compound  space group  functional  vibrational free energy (1000 K) [meV/atom]
Ca3Mg2Fe(SiO3)6  No. 2  ML-r2SCAN+U  -147
CuMgZrS4  No. 74  ML-r²SCAN  -344
Y4Ga3Sn12Ge3  Pm  ML-r²SCAN  -498
KRb2Pu2IO8  No. 63  ML-r2SCAN+U  -340